Calculated results with some random noise added

## monoclinic hafnium zirconate (No. 7), Sc-F pair (Sc_Hf–F_O), ordered mixed crystal
approximate HSE results
(-/2-) double acceptor level below the conduction band: 0.41 eV

## beta-trisilicon tetranitride, P-C pair (P_Si–C_N)
approximate HSE results
(0/2-) transition level above the valence band: 4.91 eV